compound & space group & system & method & remark & result \\
\hline
TaCu5Ga & P4/mmm & neutral Cu vacancy, Cu-rich & ML-r²SCAN & - & defect formation energy 0.87 eV \\
melt-quenched amorphous In2O3-SnO2-HfO2 (molar ratio 52.7:27.5:19.8) & - & - & ML-r²SCAN+rVV10 & a learned potential made the glass & modulus of elasticity in tension 116 GPa \\
HfKS2F & No. 11 & iron on the hafnium site & ML-r²SCAN with HSE06 band edges & further charges may be stable & transition level ε(0/-) measured from the VBM 1.05 eV \\
CaTeOsPdO8 & No. 15 & - & ML-r²SCAN & - & m_e* 4.1 m_0 \\
AlLa3B (2 2 1) surface & No. 221 & - & ML-r²SCAN & - & surface formation energy 0.77 J m-2 \\
AlMg2AsN4 (1 0 -2) surface & No. 1 & - & ML-r²SCAN+rVV10 & - & VBM depth below vacuum 4.76 eV \\
film of Y3Pd on a-ZrO2 & - & - & ML-r²SCAN & a learned potential made the glass & work per unit area to separate the interface without relaxation 4.43 J m-2 \\
Mg2BeV2Ge5Ru3 & No. 2 & Ge_Ru + Ru_Ge antisite pair, charge: 0 & ML-r²SCAN & - & swap energy ΔE_swap for two nearby atoms 1.94 eV \\
UAg3S4 & No. 13 & iron on the uranium site, optimal growth conditions for forming the defect & ML-r²SCAN with HSE06 band edges & further charges may be stable & defect formation energy E^f for a mid-gap Fermi level 1.20 eV \\
ScSbO4 & Pnc2 & interstitial Sb & ML-DD-RSH-CAM & further charges may be stable & transition level ε(+/0) measured from the VBM 5.29 eV \\
NiScLiGe & No. 216 & - & ML-DD-r²SCANH with spin-orbit coupling & - & predicted VBM–CBM gap 0.77 eV \\
melt-quenched amorphous Al2O3-ZrO2-Sc2O3 (molar ratio 49.2:36.1:14.8) & - & - & ML-r²SCAN with HSE06's shift & a learned potential made the glass; this method failed a lab check & predicted E_g (Tauc) 5.56 eV \\
RhNb6W & No. 38 & - & ML-r²SCAN & - & E_f -0.15 eV atom⁻¹ \\
Ti3MgLi2O8 & No. 198 & - & ML-r²SCAN & - & predicted VBM–CBM gap 3.71 eV \\
Al0.8125In0.1875N/Ga0.25Al0.75N heterojunction, strained to GaN (0001) & - & - & ML-HSE06 with spin–orbit coupling & this method failed a lab check & valence band offset E_v(In0.1875Al0.8125N) − E_v(Al0.75Ga0.25N) 0.10 eV \\
melt-quenched amorphous Se37Te35Ga28 & - & - & ML-r²SCAN+D3 & a learned potential made the glass & formation energy per atom (ΔE_f) -0.29 eV atom⁻¹ \\
a-Mo88La7P5 & - & - & ML-r²SCAN & a learned potential made the glass; the modulus is about 15% above a fully relaxed glass's & modulus of elasticity in tension 133 GPa \\
monoclinic YO2H (0 0 1) surface & - & - & ML-r²SCAN & - & VBM depth below vacuum 4.76 eV \\
Al3TiZr3 & No. 183 & - & ML-r²SCAN, quasi-harmonic to first order & - & direction-averaged linear expansion coefficient α_L(300 K) computed with the r2SCAN functional 8.1 10⁻⁶/K \\
melt-quenched amorphous Ta0.8Al0.2O1.56N0.49 & - & - & ML-r²SCAN & a learned potential made the glass & low-frequency dielectric constant 19.2 \\
SnIn4Te5 (0 0 1) surface & No. 139 & - & ML-r²SCAN+rVV10 & - & work function Φ 4.48 eV \\
bowieite (Rh2S3) & - & Rh_S + S_Rh antisite pair, charge: 0 & ML-r²SCAN & - & swap energy ΔE_swap for two nearby atoms 4.73 eV \\
Rb2SnBr6 & Fm-3m & - & ML-r²SCAN+rVV10 & without LO-TO splitting & top zone-centre optical mode 219 1/cm \\
Ag2ZnSnS4 (001)/CaMnO3 (100) heterojunction & - & - & ML-r²SCAN+rVV10 with HSE06 band edges & - & valence band offset E_v(Ag2ZnSnS4) − E_v(CaMnO3) 1.48 eV \\